Estimated by a model fitted to DFT

estimated r2SCAN+rVV10 predicts that P4/mbm V3B2(110) on Pm-3m BaSnO3(110) (remark: this method failed a lab check: work of separation) has a work of separation of 3.96 J/m².
estimated r2SCAN+rVV10 gives Pm-3m Cu3Au(100) on Pm-3m PdCu3(100) a work of separation of 4.28 J/m².
estimated r2SCAN+rVV10 predicts that ferroelectric orthorhombic HfO₂(100) on top of CaO(100) has a work of separation of 1.46 J/m².
estimated r2SCAN+rVV10 predicts that CuPN₂(101) on top of Sr₂TiO₄(001) has a work of separation of 1.5 J/m².
estimated r2SCAN+rVV10 predicts that trigonal SiO₂(101̄0) on top of Zn₂PN₃(100) has a work of separation of 2.33 J/m².
estimated r2SCAN+rVV10 gives CoAl(110) on top of AgBr(100) (remark: this method failed a lab check: work of separation) a work of separation of 1.11 J/m².
estimated r2SCAN+rVV10 predicts that Cmc21 WP2(010) on P-3m1 Mg3Sb2(10-11) (remark: this method failed a lab check: work of separation) has a work of separation of 0.78 J/m².
estimated r2SCAN+rVV10 gives Ni(001)/TaN(110) (rock salt structure) (remark: this method has passed no lab check, and failed one on pairs that react) a work of separation of 4.03 J/m².
estimated r2SCAN+rVV10 predicts that CuAl(112̄) on top of NbRuSb(110) (remark: this method failed a lab check: work of separation) has a work of separation of 2.81 J/m².
estimated r2SCAN+rVV10 gives Fm-3m Cu(100) on R3m KNO3(11-20) (remark: this method failed a lab check: work of separation) a work of separation of 0.6 J/m².
estimated r2SCAN+rVV10 predicts that Fm-3m KI(100) on R-3m RbLuO2(10-14) has a work of separation of 0.3 J/m².
estimated r2SCAN+rVV10 predicts that LaCu₂(101̄1) on top of AlInN₂(110) [wurtzite (10-10)] (remark: this method failed a lab check: work of separation) has a work of separation of 2.54 J/m².
estimated r2SCAN+rVV10 predicts that LiZn(111) on top of Ni₂Ge(101) has a work of separation of 2.01 J/m².
estimated r2SCAN+rVV10 gives Cmcm NiB(010) on Pm-3m SrHg(100) a work of separation of 2.08 J/m².
estimated r2SCAN+rVV10 gives Cmcm Zr3AlN(001) on Fm-3m Li2O(111) (remark: this method failed a lab check: work of separation) a work of separation of 1.22 J/m².
estimated r2SCAN+rVV10 predicts that Zr(0001) on CaCO3(10−14) (calcite structure) (remark: this method failed a lab check: a work of adhesion's change between two substrates) has a work of separation of 1.1 J/m².